(010)-oriented vanadium monotelluride surface (Cmc2$_1$, #36)
functional: ML-r2SCAN+rVV10
ionization energy: 4.74 eV

zircon-type yttrium chromate(V), (107) slab
functional: ML-r2SCAN+U+rVV10
ionization energy: 5.46 eV

(101)-oriented ZnNiPdO$_4$ surface (P4$_1$22, #91)
functional: ML-r2SCAN+U
ionization energy: 5.00 eV

Rb2PbSnIBrCl4 (P-1), (-112) surface
functional: ML-r2SCAN+rVV10
ionization energy: 5.60 eV

(120)-oriented RaAg$_2$SnS$_4$ surface (Ama2, #40)
functional: ML-r2SCAN+rVV10
ionization energy: 4.96 eV

(100)-oriented yttrium oxynitrate surface (Aem2, #39)
functional: ML-r2SCAN+rVV10
ionization energy: 8.01 eV

(10$\bar{1}$4)-oriented In$_7$Ga$_6$SbP$_{14}$ surface (R3, #146)
functional: ML-r²SCAN
ionization energy: 5.13 eV

(010)-oriented Lu$_2$S$_2$BrCl surface (Pmm2, #25)
functional: ML-r2SCAN+rVV10
ionization energy: 7.08 eV

K5Ca3Y6CoSe16 (P21/m), (10-3) surface
functional: ML-r2SCAN+rVV10
ionization energy: 4.59 eV

(010)-oriented tellurium trioxide surface (Fddd, #70)
functional: ML-GGA-PBEsol
ionization energy: 8.92 eV

(100)-oriented Mg$_2$VIrSbO$_8$ surface (C2, #5)
functional: ML-r²SCAN
ionization energy: 4.40 eV

Ba6Al2O9 (I4/m), (001) surface
functional: ML-r²SCAN
ionization energy: 3.21 eV

(110)-oriented SnAs$_2$O$_6$ surface (P$\bar{1}$, #2)
functional: ML-r2SCAN+U
ionization energy: 7.24 eV

(001)-oriented Sc$_2$MoO$_6$ surface (Pbca, #61)
functional: ML-r²SCAN
ionization energy: 7.33 eV

(111)-oriented α-lithium oxide surface
functional: ML-r2SCAN+rVV10
ionization energy: 4.14 eV

(001)-oriented Pu$_2$NiTeO$_6$ surface (C2/m, #12)
functional: ML-r²SCAN
ionization energy: 3.99 eV

CaSe (Fm-3m), (110) surface
functional: ML-r2SCAN+rVV10
ionization energy: 4.90 eV

(10$\bar{1}$4)-oriented Ca$_2$Th$_2$AlN$_5$ surface (R$\bar{3}$m, #166)
functional: ML-r²SCAN
ionization energy: 2.97 eV

GeW2O8 (P2/c), (010) surface
functional: ML-r²SCAN
ionization energy: 9.04 eV

(001)-oriented BeGe$_2$O$_5$ surface (Fmmm, #69)
functional: ML-r²SCAN
ionization energy: 7.66 eV

(001)-oriented Zr$_4$CN$_4$ surface (I4/m, #87)
functional: ML-r²SCAN
ionization energy: 4.14 eV

KAs4O6I (P6/mmm), (10-12) surface
functional: ML-r2SCAN+rVV10
ionization energy: 5.56 eV

(111)-oriented Ge$_2$YSbO$_6$ surface (C2/c, #15)
functional: ML-r²SCAN
ionization energy: 5.63 eV

(110)-oriented KBaSb surface (F$\bar{4}$3m, #216)
functional: ML-r2SCAN+rVV10
ionization energy: 3.14 eV

ZnGa2GeN4 (Pmc21), (010) surface
functional: ML-r²SCAN
ionization energy: 5.74 eV

RbO2 (I4/mmm), (112) surface
functional: ML-r²SCAN
ionization energy: 3.62 eV

(10$\bar{2}$)-oriented Bi$_2$TiO$_5$ surface (P2$_1$/c, #14)
functional: ML-r²SCAN
ionization energy: 5.93 eV

(10$\bar{2}$)-oriented Rb$_3$AsO$_3$ surface (P2$_1$/c, #14)
functional: ML-r²SCAN
ionization energy: 2.99 eV

CuAgBaGeSe4 (I-4), (103) slab
functional: ML-r²SCAN
ionization energy: 4.76 eV

(170)-oriented RbLuCoO$_3$ surface (Cmcm, #63)
functional: ML-r²SCAN
ionization energy: 2.90 eV

(001)-oriented N$_{18}$Se$_2$F$_{10}$ surface (P$\bar{1}$, #2)
functional: ML-r2SCAN+D4
ionization energy: 7.79 eV

TbGeSe3 (R-3), (0001) surface
functional: ML-r²SCAN
remark: 4f levels left out
ionization energy: 6.58 eV